Wherever a method is named below, the value is a machine-learned estimate of what it would give, not a calculation or measurement. Some random noise has been added.

The entry for the Te-on-S substitution adjacent to the Se-on-S substitution in single-layer MoS2 records the estimated HSE06 hybrid DFT binding energy (separated minus paired, all defects neutral) as 0.56 eV.
Entry for B on Ge's site next to H on O's site in rutile GeO2 (P42/mnm): estimated HSE06 hybrid DFT binding energy (positive if they attract) (between neutral defects) = 1.5 eV.
The short answer is that the estimated HSE06 hybrid DFT pairwise binding energy for a pair of adjacent defects in single-layer WSe2 comprising an extra W atom on the monolayer and a single Pd adatom (remark: all defects neutral) is about 1.9 eV.
In the estimated HSE06 hybrid DFT description of S on As's site next to Te on As's site in zinc-blende GaAs (F-43m), the pair binding energy (neutral defects, positive = bound) is 0.39 eV.
The predicted complex binding energy (neutral pair from neutral constituents, energy cost of separating the pair) for Mo on Ga's site next to Sb on Ga's site in zinc-blende GaAs (F-43m), using estimated HSE06 hybrid DFT, is about 0.5 eV.
The entry for the Co_{Ga}-Mn_{Ga} complex in gallium nitride (GaN) records the estimated HSE06 hybrid DFT pair binding energy for neutral pair from neutral constituents (isolated defects minus complex) as 1.3 eV.
Turning to the N-on-Se substitution with an adsorbed Ag atom as its nearest neighbour in single-layer WSe2, the estimated HSE06 hybrid DFT binding energy (neutral pair relative to its separate neutral parts, positive if bound) amounts to about 2.30 eV.
For H on C's site next to Na on Si's site in 3C-SiC (F-43m), estimated HSE06 hybrid DFT gives the E_b for neutral pair from neutral constituents (isolated defects minus complex) as 3.2 eV.
The estimated HSE06 hybrid DFT data give the binding energy Eb (neutral pair from neutral constituents, > 0 is attractive) for B on Al's site next to interstitial H in zinc-blende AlAs (F-43m) as 1.5 eV.
We report the estimated HSE06 hybrid DFT E_bind (neutral defects, positive = bound) for O substituting for Te neighboring interstitial vanadium in zinc-blende CdTe as 2.1 eV.
The estimated HSE06 hybrid DFT result for the binding energy of the complex (neutral pair from neutral constituents, isolated defects minus complex) of the (v$_{Al}$–Ag$_{i}$) defect complex in alpha-alumina (#167) is 10.4 eV.
[estimated HSE06 hybrid DFT] The binding energy (neutral defects, positive means attraction) for a pair made of an interstitial Ni atom and F on the O site (Ni_i–F_O) in zinc monoxide (ZnO) is 0.0 eV.
Applied to Au on La's site next to Br on O's site in rhombohedral LaAlO3 (R-3c), estimated HSE06 hybrid DFT gives the pairing energy for neutral defects (positive means attraction) as 5.5 eV.
We consider the C interstitial next to O-site C in antiferrodistortive SrTiO<sub>3</sub>, for which the estimated HSE06 hybrid DFT pair binding energy (neutral pair from neutral constituents, energy released on pairing) is about 4.11 eV.
